3C-SiC(110) covered by ScPt / ML-r2SCAN meta-GGA / interface energy: 1.62 J/m²
c-BN(001) covered by ScNi<sub>5</sub> / ML-r2SCAN meta-GGA / interface energy: 3.19 J/m²
SiGe(001) covered by Ca<sub>5</sub>Si<sub>3</sub> / ML-r2SCAN meta-GGA / interface energy: 0.10 J/m²
Ti3Sb on InAlP2(001) / ML-r2SCAN meta-GGA / interface energy: -0.44 J/m²
InAlP<sub>2</sub>(110) covered by Eu / ML-r2SCAN meta-GGA / interface energy: -2.39 J/m²
c-BN(001) covered by TiZn<sub>3</sub> / ML-r2SCAN meta-GGA / interface energy: 3.12 J/m²
Mo2B on InGaAs2(110) / ML-r2SCAN meta-GGA / interface energy: 1.61 J/m²
GaAs(110) covered by PtGa<sub>2</sub> / ML-r2SCAN meta-GGA / interface energy: 0.92 J/m²
GaSb(001) covered by Hf<sub>2</sub>Ni / ML-r2SCAN meta-GGA / interface energy: 0.28 J/m²
AlN(000-1) covered by Er<sub>3</sub>Si<sub>5</sub> / ML-r2SCAN meta-GGA / interface energy: 1.27 J/m²
Ni2In on InP(001) / ML-r2SCAN meta-GGA / interface energy: 0.11 J/m²
CdS(10-10) covered by Nb<sub>3</sub>Ir / ML-r2SCAN meta-GGA / interface energy: 0.59 J/m²